Estimates, from a fitted model

Columns: ML-estimated band-gap energy [eV]; ML-estimated bulk modulus [GPa]; ML-estimated formation enthalpy [eV/atom]; ML-estimated volume per atom [Å³]
Ge0.8Sn0.2Se: 1.01 35 -0.32 24
Zn0.78Cd0.22Se: 2.34 61 -0.8 24
Bi3SnAgS7: 1.05 46 -0.37 24
ScAs2Pd12S10Cl3: 1.28 80 -0.56 18.6
PdSO3: 2.60 23 -1.0 14.8
Al0.4Ga0.6As (F-43m): 1.94 76 -0.50 23
Lu2Mo3O12: 3.71 53 -2.6 15.5
KBr0.1Cl0.9: 7.95 18 -2.2 32
Al5C2: 1.16 130 -0.14 12.8
In0.31Ga0.69As: 1.02 68 -0.37 24
OsRb2I6: 1.22 13 -0.77 40
PbIn2PdS5: 1.23 55 -0.61 22
cubic Co2.37Al0.63O4 (Fd-3m, #227): 2.06 230 -1.8 9.3
Mg3P4H8N2F4O12: 7.24 45 -2.1 9.9
Tl3CoCl4.5Br0.5: 2.99 21 -1.1 29
ordered In1.5Ga0.5O3: 3.24 190 -2.0 12.2
MgLiAsO4: 5.76 90 -2.3 10.8
Mg0.31Mn0.69GeN2: 2.69 160 -0.53 12.0
SrTa2Se11P2: 1.41 25 -0.66 26
Tl3Zn3Nd4Li3O15: 2.72 120 -2.3 12.7
Pm2Se3: 1.83 76 -2.1 25
NaPbPSe4: 1.95 23 -0.54 27
cubic MnO0.25Te0.75 (Fm-3m, #225): 1.56 44 -0.8 23
AgTaK2Te4: 1.53 14 -0.66 36